Output of a DFT surrogate for known or invented materials (not calculations).

With ML-HSE06, we obtain for Ba$_{3}$LuRu$_{2}$H$_{9}$ in P6$_{3}$/mmc, hexagonal an electronic polarisability of 32 Å³ per formula unit.
Calculations on Sc$_{2}$SnN$_{2}$S$_{2}$ in I4/mmm, tetragonal with ML-HSE06 yield an electronic polarisability of 18 Å³ per formula unit.